Approximate values: calculated results with some random noise added.

Approximate HSE06 hybrid DFT puts the energy change on moving from the main interface site to an interstitial site in the interface for H as an interstitial at the interface of GaAs on Ge(110) (1.46×10¹⁴ per cm²) (remark: another sort of site lies lower) at 0.0 eV.
Method: approximate HSE06+SOC; property: valence-band edge of In0.5Al0.5Sb above that of InAs0.5625Sb0.4375; structure: the interface of In0.5Al0.5Sb with InAs0.5625Sb0.4375 on a (110) In0.5Al0.5Sb substrate (remark: a layer has next to no gap); value: about 0.18 eV.
If you need the (0/-1) level relative to the valence band maximum for La(Ca)–V(F) in calcium difluoride (CaF2) (Fm-3m), approximate HSE06 hybrid DFT gives about 9.0 eV.
The valence-band edge of In0.5Al0.5As above that of GaAs0.5Sb0.5 that approximate HSE06+SOC assigns to the interface of In0.5Al0.5As with GaAs0.5Sb0.5 on a (001) InP substrate is about -0.6 eV.
Using approximate r2SCAN meta-GGA, we find that the (+1/-1) level relative to the valence band maximum for Be on Ga's site next to C on O's site in beta-Ga2O3 (C2/m) is 2.0 eV.
[approximate r2SCAN meta-GGA] The Gibbs free energy of grain boundary segregation for the Ir impurity in HCP Co at T = 750 K is about -0.13 eV.
Density functional theory with approximate HSE06+SOC puts the conduction-band edge of In0.0625Al0.9375N above that of Al0.0625Ga0.9375N for Al0.0625Ga0.9375N/In0.0625Al0.9375N on GaN(0001) at 0.77 eV.
The approximate HSE06 hybrid DFT prediction for the highest transition-state energy among solute hops of V(F)-mediated O(F) diffusion in yttrium(III) fluoride (YF3) (Pnma, orthorhombic, net charge 0) is about 0.9 eV.
In this work, the binding energy of the complex (positive = bound) for neutral defects for P(S)–W(Mo) in 2H-moly disulfide at the approximate HSE06 hybrid DFT level is about -0.45 eV.
Here the valence-band edge of InP above that of In0.875Ga0.125As0.875P0.125 for the interface of InP with In0.875Ga0.125As0.875P0.125 on a (001) InP substrate is given by approximate HSE06+SOC as -0.8 eV.
In this work, the interfacial work of separation for hexagonal Dy(10-10) grown on cubic GaAs(100) (remark: this method failed a lab check: work of separation) at the approximate r²SCAN+rVV10 level is 3.23 J/m^2.
Within approximate r2SCAN meta-GGA, the Gibbs free energy of grain boundary segregation for Hf in Ti at 700 K comes to -0.14 eV.
Using approximate r2SCAN meta-GGA, we find that the energy of segregation to the interface from within Si0.25Ge0.75 for interstitial hydrogen at the interface of germanium grown on (001)-oriented Si0.25Ge0.75 (1.59×10¹⁴ cm⁻²) (remark: the alloy is an ordered stand-in) is 0.0 eV.
With the approximate HSE06 (VASP, on a learned potential's structure, coarse mesh) functional, the segregation energy per point defect for a Σ17(530) grain boundary in Cu with O in hole 1 works out to about -1.4 eV.
At the approximate r2SCAN meta-GGA level, the lowest total energy found for defects 3.79 Å apart minus that of the nearest pair in the +1 charge state for Cl(O)–Mg(Zn) in zinc monoxide (ZnO) is -0.20 eV.
